Fe(110) in contact with YAlO3(001)
functional: ML-r2SCAN+rVV10
interface spacing: 1.6 Å